Rough figures, taken from calculations and perturbed at random.

For the complex formed by carbon substituting for silicon and phosphorus substituting for silicon (C<sub>Si</sub>–P<sub>Si</sub>) in beta-trisilicon tetranitride, the binding energy (positive if they attract) (between neutral defects) expected from approximate hybrid DFT (HSE06) is about 1.86 eV.
The approximate hybrid DFT (HSE06) binding energy (positive if they attract) (between neutral defects) for the complex formed by aluminum substituting for titanium and niobium substituting for titanium (Al<sub>Ti</sub>–Nb<sub>Ti</sub>) in antiferrodistortive strontium titanium trioxide (remark: sensitive to the host's soft mode; the perfect host can distort, which the reference lacks) is 3.14 eV.
Within the approximate hybrid DFT (HSE06) approximation, the binding energy (positive if they attract) (between neutral defects) for the complex formed by beryllium substituting for aluminum and beryllium substituting for aluminum (Be<sub>Al</sub>–Be<sub>Al</sub>) in AlN (aluminium nitride) takes the value -0.19 eV.
Estimated binding energy (positive if they attract) (between neutral defects) for the complex formed by beryllium substituting for gallium and a missing arsenic atom (Be<sub>Ga</sub>–v<sub>As</sub>) in CuAu-type In<sub>0.5</sub>Ga<sub>0.5</sub>As (ordered alloy) (approximate hybrid DFT (HSE06)): about 1.34 eV.
If you need the binding energy (positive if they attract) (between neutral defects) for the complex formed by titanium substituting for silicon and oxygen in an interstitial position (Ti<sub>Si</sub>–O<sub>i</sub>) in 4H-carborundum, approximate hybrid DFT (HSE06) gives about 1.02 eV.
Approximate hybrid DFT (HSE06) | a vacancy of O next to a vacancy of O in rutile SnO2 (P42/mnm) | binding energy (positive if they attract) (between neutral defects) | about 0.68 eV
The table lists the approximate hybrid DFT (HSE06) binding energy (positive if they attract) (between neutral defects) for the complex formed by magnesium substituting for zinc and tin substituting for gallium (Mg<sub>Zn</sub>–Sn<sub>Ga</sub>) in InGaZnO<sub>4</sub> (indium gallium zinc oxide) (P2/m, ordered alloy) as -0.18 eV.
Note on the complex formed by scandium substituting for gallium and a missing gallium atom (Sc<sub>Ga</sub>–v<sub>Ga</sub>) in GaN (gallium mononitride) (remark: Sc_Ga–v_Ga can rearrange into a lower defect): binding energy (positive if they attract) (between neutral defects) with approximate hybrid DFT (HSE06) is 0.27 eV.
